Ga2Si4PdPt8 (P-31m, #162)
functional: ML-r²SCAN
lowest plasmon energy: 18.9 eV

ScAuIn5 (P4/mmm)
functional: ML-r²SCAN
lowest plasmon energy: 11.8 eV

Ti4WAl3 (Pmmm, #47)
functional: ML-r²SCAN
lowest plasmon energy: 17.8 eV

HfGe3 (R-3m, #166)
functional: ML-r²SCAN
lowest plasmon energy: 17.6 eV

Tb3Pt4Zn7 (C2/m, #12)
functional: ML-r²SCAN
lowest plasmon energy: 13.5 eV

Sc3ZrSn2C2 (P3m1, #156)
functional: ML-r²SCAN
lowest plasmon energy: 14.3 eV

NiCoAs (P4/nmm)
functional: ML-r²SCAN
lowest plasmon energy: 20.1 eV

Zr6Ge2As (P-62m, #189)
functional: ML-r²SCAN
lowest plasmon energy: 17.5 eV

MnNb2S4 (P-3)
functional: ML-r2SCAN+rVV10
lowest plasmon energy: 21.5 eV

Au5In4Sn (P4/mmm, #123)
functional: ML-r²SCAN
lowest plasmon energy: 10.2 eV

SrScZrPt2 (I-4m2, #119)
functional: ML-r²SCAN
lowest plasmon energy: 11.6 eV

GaGe14As (F-43m)
functional: ML-r²SCAN
lowest plasmon energy: 16.0 eV

CoHf3S6 (R-3, #148)
functional: ML-r²SCAN
lowest plasmon energy: 19.8 eV

BaZn3Al2 (Cmcm, #63)
functional: ML-r²SCAN
lowest plasmon energy: 11.4 eV

Zr4Au3O (Pm-3m, #221)
functional: ML-r²SCAN
lowest plasmon energy: 12.4 eV

La3Pd4Si4 (Immm, #71)
functional: ML-r²SCAN
lowest plasmon energy: 13.6 eV

Ba2GeLa5 (P4_12_12, #92)
functional: ML-r2SCAN+rVV10
lowest plasmon energy: 9.5 eV

PtAu3In2 (I422, #97)
functional: ML-r²SCAN
lowest plasmon energy: 10.8 eV

BaLaY2Se4 (P2/m, #10)
functional: ML-r2SCAN+rVV10
lowest plasmon energy: 4.7 eV

Mn6Nb9ZnCo6 (P1, #1)
functional: ML-r²SCAN
lowest plasmon energy: 16.9 eV

YPt2SbEr (P4/nmm, #129)
functional: ML-r²SCAN
lowest plasmon energy: 13.7 eV

La9Y6Mg8Tl3Pd24 (Pmma)
functional: ML-r²SCAN
lowest plasmon energy: 10.7 eV

CdNi2S3 (P-3m1)
functional: ML-r²SCAN
lowest plasmon energy: 19.3 eV

Sc7Cr7Ga7Au (Cmcm, #63)
functional: ML-r²SCAN
lowest plasmon energy: 14.8 eV